Estimates, from a fitted model

# ML-estimated highest Raman-active frequency [cm⁻¹]; ML-estimated thermal conductivity [W/(m K)]; ML-estimated shear modulus [GPa]; ML-estimated formation enthalpy [eV/atom]; ML-estimated compression modulus [GPa]
Sr1.97Ca0.03Fe0.47Ni0.5Te0.94O6: 758 2.62 58 -2.30 144
Fm-3m Li0.92Ni0.08F: 478 4.81 45.0 -3.03 65
B4 Ga3 O12 Tb1: 1346 4.70 73 -2.72 179
B0.7Al0.3As: 679 106 83 -0.19 114
Ni1 P2 Si1: 474 18.3 64 -0.39 127
As4 Be2 K2 Mg1 Sn1: 532 2.62 25.8 -0.47 40.6
Cl3 La1 O12: 1217 2.11 15.0 -0.70 38.2
Cu1 Ga1 P2 S6: 578 2.34 16.6 -0.48 33.8
I3 Sc1: 248 1.24 9.2 -1.40 13.9
F2 Li9 Nd3 O32 Si12: 1108 2.07 46.8 -3.18 91
As1 Ca3 Cl15 K4 Zr2: 338 0.79 10.1 -2.25 19.5
Ag10 Br2 C3 N2 O4: 1363 0.55 12.2 -0.21 43.9
Co1 K2 O8 W2: 962 1.99 26.9 -2.17 57
Ni0.954Sn0.046: 290 70 76 -0.04 184
Ge2 Na2 Rh1: 322 10.3 24.9 -0.36 46.5
MnPS1.2Se1.8: 567 6.2 18.2 -0.57 33.0
BHCI3Cl3: 2060 1.03 3.95 -0.33 7.6
As3 Ca1 Fe1 Ni2 O12: 930 3.83 53 -1.74 113
Ru2 Sn2 Yb1: 255 7.7 42.2 -0.43 119
CdSe0.16Te0.84: 174 2.22 14.6 -0.54 43.1
Li3 O7 Sc1 Si2: 1009 3.51 63 -3.10 100
Cs1 F3 Mg1: 460 2.28 26.6 -3.56 44.4
Co1 O2 Rb2: 599 1.49 11.7 -1.39 33.6
MgFeSe2O8: 966 3.25 37.6 -1.42 61